Machine-learning estimates, not calculations

| formula | symmetry | case | method | result |
|---|---|---|---|---|
| α-Al2O3 | - | P on the O site paired with a O vacancy in charge state 0 | surrogate r2SCAN | migration barrier 3.91 eV |
| Sc2O3 | Ia-3 | La_Sc–V_Sc complex carrying total charge -3, bixbyite | ML-r2SCAN | migration energy 2.83 eV |
| ZnO | P63mc | Fe migration by the interstitial mechanism, wurtzite, charge +2 | estimated r2SCAN | long-range migration barrier 0.74 eV |
| WC-type TaN | - | vacancy-assisted Ag on N sites (with V_N) | ML-estimated r2SCAN | migration barrier 4.99 eV |